Surrogate-model predictions

Within ML-estimated HSE06, Ga-site Sr adjacent to a Co interstitial defect in gallium nitride (remark: shallow levels aren't counted) is found to have a donor level (+1/0) below Ec of 1.26 eV.
Within ML-predicted HSE06, As-site Cl adjacent to As-site Cl in gallium arsenide (remark: shallow levels aren't counted) is found to have a transition level (+4/+2) below Ec of 1.17 eV.